Task: estimate the ML-r2SCAN+rVV10 with HSE06 band edges result for hexagonal Sm(0001) on rhombohedral RbErS2(0001), coincidence cell 2 (remark: this method failed a lab check; 4f levels left out).
Answer: φBn 2.96 eV

Task: estimate the ML-r2SCAN+rVV10 result for monoclinic La4SbPSe2 (space group P2/m, #10).
Answer: formation energy per atom -2.00 eV atom⁻¹

Task: estimate the ML-r2SCAN+rVV10 with HSE06 band edges result for orthorhombic CoAsS(010) with a TiO2(110) (P4_2/mnm) overlayer.
Answer: band offset VBM(TiO2) − VBM(CoAsS) -1.84 eV

Q: What does ML-r2SCAN meta-GGA give for an orthorhombic WNi3Ge2(110) slab (space group Pnma, #62)?
A: The E_vac − EF is 4.79 eV.

Task: estimate the ML-r2SCAN meta-GGA result for a rhombohedral Y6TiO12(31-42) slab (space group R-3, #148).
Answer: E_vac − EF 5.81 eV

Task: estimate the ML-r2SCAN meta-GGA result for neutral V_Sb in hexagonal Ca6AuSb2 (space group P-62m, #189) (in the antimony-rich limit).
Answer: defect formation energy 3.86 eV

Task: estimate the ML-r2SCAN meta-GGA result for monoclinic Sc6AsSe3 (space group P2_1/m, #11).
Answer: intrinsic resistivity at 300 K 175 μΩ-cm

Task: estimate the ML-r2SCAN+rVV10 with HSE06 band edges result for Te_Sr in monoclinic SrBi2O4 (space group C2/m, #12) (remark: further charges may be stable).
Answer: transition level ε(+/0) measured from the VBM 2.38 eV

Task: estimate the ML-r2SCAN meta-GGA result for cubic Hf2Ga8Fe3Co3Ni12 (space group Fm-3m, #225).
Answer: bulk elastic modulus 179 GPa

Q: What does ML-r2SCAN with HSE06's shift give for amorphous Y60P40 oxide (remark: a learned potential made the glass; this method failed a lab check)?
A: The predicted optical band gap Eg from the Tauc plot is 6.42 eV.

Q: What does ML-r2SCAN meta-GGA give for tetragonal ZrHf2InN (space group P4/mmm, #123)?
A: The formation energy per atom is -0.88 eV atom⁻¹.

Task: estimate the ML-r2SCAN+rVV10 with HSE06 band edges result for Sn_Zn in orthorhombic BaZnSnSe4 (space group Fdd2, #43) (remark: further charges may be stable).
Answer: transition level ε(+/0) measured from the VBM 1.26 eV